Estimates from a network trained on simulations for known or invented materials:

- clinopyroxene NaInGe2O6, interstitial In, in the growth that favours it most: ML-r2SCAN with HSE06 band edges (remark: further charges may be stable) formation energy with the Fermi level at midgap 0.42 eV
- tetragonal Zn2TeSe (P-4m2), vacancy on the Se sublattice, in the growth that favours it most: ML-r2SCAN+rVV10 with HSE06 band edges (remark: further charges may be stable) formation energy with the Fermi level at midgap 2.13 eV
- lisiguangite (BiCuPtS3), Br substituting for S, in the growth that favours it most: ML-r2SCAN with HSE06 band edges (remark: further charges may be stable) formation energy with the Fermi level at midgap 1.07 eV
- PrSF (R-3m), Te on S's site, in the growth that favours it most: ML-r2SCAN with HSE06 band edges (remark: further charges may be stable) formation energy with the Fermi level at midgap 0.71 eV
- monoclinic LiPtRhO4 (P2_1/m), P substituting for O: an ML model of the study of a defect (r2SCAN, against HSE06's band edges, with one trapped carrier's self-interaction removed) (remark: further charges may be stable) defect formation enthalpy at mid-gap EF under the growth conditions most favourable to the defect 6.13 eV
- triclinic TiInCuMo2O10 (P-1), vacancy on the O sublattice, in the growth that favours it most: ML-r2SCAN+rVV10 with HSE06 band edges (remark: further charges may be stable) formation energy with the Fermi level at midgap 3.02 eV
- BaPd3O7 (R-3), Pd on Ba's site, in the growth that favours it most: ML-r2SCAN with HSE06 band edges (remark: further charges may be stable) formation energy with the Fermi level at midgap 2.07 eV
- orthorhombic Gd2W2O9 (Pbcn), interstitial O, in the growth that favours it most: ML-r2SCAN with HSE06 band edges (remark: further charges may be stable) formation energy with the Fermi level at midgap 2.57 eV
- rhombohedral InY(BO3)2 (R-3), antisite In on the Y sublattice, in the growth that favours it most: ML-r2SCAN with HSE06 band edges (remark: further charges may be stable) formation energy with the Fermi level at midgap 0.04 eV
- orthorhombic AgClO4·H2O (Pbca), Br interstitial defect: an ML model of the study of a defect (r2SCAN, against HSE06's band edges) (remark: further charges may be stable) defect formation enthalpy at mid-gap EF under the growth conditions most favourable to the defect 2.80 eV
- orthorhombic Mg2SiSe4 (Pnma), vacancy on the Mg sublattice, in the growth that favours it most: ML-r2SCAN with HSE06 band edges (remark: further charges may be stable) formation energy with the Fermi level at midgap 0.49 eV
- SeS (Pnma), interstitial Se, in the growth that favours it most: ML-r2SCAN+rVV10 with HSE06 band edges (remark: further charges may be stable) formation energy with the Fermi level at midgap 1.15 eV
- triclinic Sr2BiV3O11 (P-1), H interstitial defect, in the growth that favours it most: ML-r2SCAN with HSE06 band edges (remark: further charges may be stable) formation energy with the Fermi level at midgap 0.17 eV
- wurtzstannite Cu2ZnSnS4, Er substituting for Cu, in the growth that favours it most: ML-r2SCAN with HSE06 band edges (remark: further charges may be stable) formation energy with the Fermi level at midgap 2.41 eV
- alpha-Mg2GeO4, Al substituting for Ge: an ML model of the study of a defect (r2SCAN, against HSE06's band edges, with one trapped carrier's self-interaction removed) (remark: further charges may be stable) defect formation enthalpy at mid-gap EF under the growth conditions most favourable to the defect 1.02 eV
- tetragonal BaMo4O8(PO4)2 (I-42m), Fe substituting for Mo, in the growth that favours it most: ML-r2SCAN with HSE06 band edges (remark: further charges may be stable) formation energy with the Fermi level at midgap 2.11 eV
- monoclinic BaSF (C2/m), O substituting for F, in the growth that favours it most: ML-r2SCAN with HSE06 band edges (remark: further charges may be stable) formation energy with the Fermi level at midgap 0.68 eV
- triclinic Ag3Cu3P2S8 (P1), C substituting for S, in the growth that favours it most: ML-r2SCAN with HSE06 band edges (remark: further charges may be stable) formation energy with the Fermi level at midgap 3.05 eV
- tetragonal CdZnSi2P4 (I-4), Ge substituting for P: an ML model of the study of a defect (r2SCAN, against HSE06's band edges) (remark: further charges may be stable) defect formation enthalpy at mid-gap EF under the growth conditions most favourable to the defect 1.07 eV
- orthorhombic BiGaSe3 (Ama2), H interstitial defect, in the growth that favours it most: ML-r2SCAN with HSE06 band edges (remark: further charges may be stable) formation energy with the Fermi level at midgap 1.13 eV
- monoclinic YSe3O9 (Cc), interstitial O, in the growth that favours it most: ML-r2SCAN with HSE06 band edges (remark: further charges may be stable) formation energy with the Fermi level at midgap 1.30 eV
- orthorhombic Ba2LaAlTe5 (Cmc2_1), antisite Ba on the La sublattice, in the growth that favours it most: ML-r2SCAN+rVV10 with HSE06 band edges (remark: further charges may be stable) formation energy with the Fermi level at midgap 0.47 eV
- tetragonal AgMg2AlSe4 (I-42m), Sc substituting for Mg, in the growth that favours it most: ML-r2SCAN+rVV10 with HSE06 band edges (remark: further charges may be stable) formation energy with the Fermi level at midgap 1.12 eV
- tetragonal Ba2SrSn2O7 (I4/mmm), vacancy on the Sn sublattice, in the growth that favours it most: ML-r2SCAN with HSE06 band edges (remark: further charges may be stable) formation energy with the Fermi level at midgap 5.04 eV
- monoclinic Cs4Bi2S5 (Cm), vacancy on the Bi sublattice, in the growth that favours it most: ML-r2SCAN with HSE06 band edges (remark: further charges may be stable) formation energy with the Fermi level at midgap 1.08 eV
- Cs3LaBi2Se6 (C2/m), Dy on La's site: an ML model of the study of a defect (r2SCAN+rVV10, against HSE06's band edges) (remark: further charges may be stable) defect formation enthalpy at mid-gap EF under the growth conditions most favourable to the defect -0.02 eV
- triclinic GaVO4 (P-1), W substituting for vanadium, in the growth that favours it most: ML-r2SCAN with HSE06 band edges (remark: further charges may be stable) formation energy with the Fermi level at midgap -0.11 eV
- monoclinic NaSi (C2/c), P substituting for Si, in the growth that favours it most: ML-r2SCAN with HSE06 band edges (remark: further charges may be stable) formation energy with the Fermi level at midgap 0.93 eV
- AgMg2AlTe4 (I-4m2), As on Te's site, in the growth that favours it most: ML-r2SCAN+rVV10 with HSE06 band edges (remark: further charges may be stable) formation energy with the Fermi level at midgap 0.89 eV
- trigonal K2Mo3S13 (P31m), F substituting for S, in the growth that favours it most: ML-r2SCAN+rVV10 with HSE06 band edges (remark: further charges may be stable) formation energy with the Fermi level at midgap 0.88 eV
- La2Ag2O2TeSe (P4mm), Y on La's site, in the growth that favours it most: ML-r2SCAN with HSE06 band edges (remark: further charges may be stable) formation energy with the Fermi level at midgap 0.22 eV
- cubic Ga7AlP8 (F-43m), Ni substituting for Al: an ML model of the study of a defect (r2SCAN, against HSE06's band edges) (remark: further charges may be stable) defect formation enthalpy at mid-gap EF under the growth conditions most favourable to the defect 1.27 eV